Approximate values from a learned model for real and hypothetical materials (not first-principles results):

Calculations on BaRaHf2Ti4O14 (P21/m) with ML-HSE yield a predicted E_gap of 4.61 eV. Calculations on Ba7Ga4Sb9 (I4132) with ML-HSE yield a predicted E_gap of 0.00 eV. With ML-HSE, we obtain for LiGe (Pnma) a predicted E_gap of 0.00 eV. With ML-GW (G0W0@r²SCAN), we obtain for DyBi3O6 (I-4) (remark: 4f levels left out) a predicted E_gap of 3.67 eV. Calculations on Fe₃Mg₂Ge₄I₁₈ (C2/m, #12) with ML-HSE yield a predicted E_gap of 2.54 eV. Calculations on NiN₂ (I4/mmm, #139) with ML-HSE yield a predicted E_gap of 0.32 eV. With ML-HSE, we obtain for Li₂₀H₁₀F₂N₂O₂ (P1̄, #2) a predicted E_gap of 3.43 eV. With ML-HSE, we obtain for Hf₆Ge₂C₃ (C2/m, #12) a predicted E_gap of 0.00 eV. With ML-HSE, we obtain for Ca3Al2Ge3O12 (I41/acd) a predicted E_gap of 5.46 eV. With ML-HSE, we obtain for ordered KAmSi₁.₅Ge₀.₅O₇ (P4/mbm, #127) a predicted E_gap of 2.45 eV. With ML-HSE, we obtain for Am6Ir7O16 (I4/m) a predicted E_gap of 0.00 eV. Calculations on Bi₄Cu₂Ni₂Ca₃ (P6̄, #174) with ML-HSE yield a predicted E_gap of 0.00 eV.